Task: estimate the ML-r2SCAN result for amorphous Si-Al-Ti-B-O (cation ratio Si:Al:Ti:B = 53:17:16:14) (remark: a learned potential made the glass).
Answer: static dielectric constant 5.4